formula	space group	functional	ε(0)
rhombohedral AlCdSbSe	R3m	ML-r²SCAN	11.0
RbAgF3	Pnma	ML-PBEsol+U	8.5
monoclinic ordered Rb0.5Na0.5BiTe2	P21	ML-r²SCAN	37.6
CaH4As2O8	Cmcm	ML-r²SCAN	6.6
monoclinic calcium stannate	P2/c	ML-r2SCAN0	11.4
monoclinic TaFeMn2O6	Pc	ML-r²SCAN	33.6
monoclinic BeLiAs	P21/c	ML-r²SCAN	13.4
monoclinic ordered SrTe0.75S0.25	P2/c	ML-r2SCAN and r2SCAN+rVV10	11.0
trigonal Ag7VTe5Se	P31	ML-r²SCAN	20.1
tetragonal ordered KFeTe0.8S1.2	P4/m	ML-r2SCAN+U, with HSE06's ε∞	10.5
hexagonal BiTi6Ta7N6O22	P-6c2	ML-r²SCAN	55.4
rhombohedral LaLiS2	R-3m	ML-r²SCAN	22.5
tetragonal SrGeP2	I-42d	ML-r²SCAN	19.8
tetragonal AuCsBr3	I4/mmm	ML-r2SCAN and r2SCAN+rVV10	17.5
tetragonal ordered Cd0.25Zn0.75Se	I-42m	ML-r²SCAN	9.7
Y4Ti3O12	R-3	ML-r²SCAN	54.2